Machine-learning estimates, not calculations

Na(100) [Im3̄m]/Y₅Ge₃(101̄0) [P6₃/mcm]
functional: ML-estimated r2SCAN+rVV10
work of separation: 0.83 J/m²

Hf₅Te₄(110) [I4/m]/Cu₃VS₄(100) [P4̄3m]
functional: ML-estimated r2SCAN+rVV10
remark: this method failed a lab check: work of separation
work of separation: 1.09 J/m²

Ni₂In₃(011̄1) [P3̄m1]/WSi₂(101) [I4/mmm]
functional: ML-estimated r2SCAN+rVV10
work of separation: 2.13 J/m²

SiGe(110) [F4̄3m]/CuInO₂(112̄0) [R3̄m]
functional: ML-estimated r2SCAN+rVV10
work of separation: 2.08 J/m²

Ti₂O₃(0001) [R3̄c]/Cr₃C(010) [Pnma]
functional: ML-estimated r2SCAN+rVV10
work of separation: 3.74 J/m²

Al₃Sc(111) deposited on N-terminated Ta₂N(1̄21̄1)
functional: ML-estimated r2SCAN+rVV10
remark: this method has passed no lab check, and failed one on pairs that react
work of separation: 2.96 J/m²

Mo₅Si₃(100) [I4/mcm]/NaHF₂(011̄2) [R3̄m]
functional: ML-estimated r2SCAN+rVV10
remark: this method failed a lab check: work of separation
work of separation: 0.81 J/m²

C2/m CoGe(110) on P42/mnm TaO2(110)
functional: ML-estimated r2SCAN+rVV10
work of separation: 1.73 J/m²

Cd(101̄0) [P6₃/mmc]/NiAs(101̄1) [P6₃/mmc]
functional: ML-estimated r2SCAN+rVV10
work of separation: 1.66 J/m²

Os(0001) [P6₃/mmc]/ErMg(111) [Pm3̄m]
functional: ML-estimated r2SCAN+rVV10
work of separation: 3.63 J/m²

ScPdSb(110) [F4̄3m]/Y₃TaO₇(100) [C222₁]
functional: ML-estimated r2SCAN+rVV10
work of separation: 1.66 J/m²

MnPt(001) [P4/mmm]/SrO₂(001) [I4/mmm]
functional: ML-estimated r2SCAN+rVV10
remark: this method failed a lab check: work of separation
work of separation: 3.61 J/m²

CsBr(110) [Pm3̄m]/LaAlO₃(101̄4) [R3̄c]
functional: ML-estimated r2SCAN+rVV10
work of separation: 0.49 J/m²

InN(112̄0) [P6₃mc]/BaZrO₃(100) [Pm3̄m]
functional: ML-estimated r2SCAN+rVV10
work of separation: 2.17 J/m²

Al(111) deposited on YAlO₃(001)
functional: ML-estimated r2SCAN+rVV10
remark: this method failed a lab check: a work of adhesion's change between two substrates
work of separation: 1.27 J/m²

Hf₅Si₃(101̄0) [P6₃/mcm]/MgSc₂S₄(110) [Fd3̄m]
functional: ML-estimated r2SCAN+rVV10
remark: this method failed a lab check: work of separation
work of separation: 2.23 J/m²

TaO₂(110) [P4₂/mnm]/InGaN₂(010) [Pmc2₁] [wurtzite (10-10)]
functional: ML-estimated r2SCAN+rVV10
remark: this method failed a lab check: work of separation
work of separation: 2.15 J/m²

LaPb₃(110) [Pm3̄m]/Co₂Si(100) [Pnma]
functional: ML-estimated r2SCAN+rVV10
work of separation: 2.68 J/m²

LaMg₃(110) [Fm3̄m]/YN(100) [Fm3̄m]
functional: ML-estimated r2SCAN+rVV10
remark: this method failed a lab check: work of separation
work of separation: 1.18 J/m²

Y₄C₅(110) [Pbam]/TiSi₂(001) [Cmcm]
functional: ML-estimated r2SCAN+rVV10
work of separation: 2.35 J/m²

Ag(111) on LaInO3(001) (orthorhombic perovskite structure)
functional: ML-estimated r2SCAN+rVV10
remark: this method failed a lab check: a work of adhesion's change between two substrates
work of separation: 0.97 J/m²

Ta₂AlC(0001) [P6₃/mmc]/Ti₃Al(101̄0) [P6₃/mmc]
functional: ML-estimated r2SCAN+rVV10
work of separation: 4.74 J/m²

HfO₂(010) [Pbca]/LiZnN(110) [F4̄3m]
functional: ML-estimated r2SCAN+rVV10
work of separation: 1.13 J/m²

Pm-3n Nb3Ge(100) on P63/mmc Hf(10-10)
functional: ML-estimated r2SCAN+rVV10
work of separation: 4.49 J/m²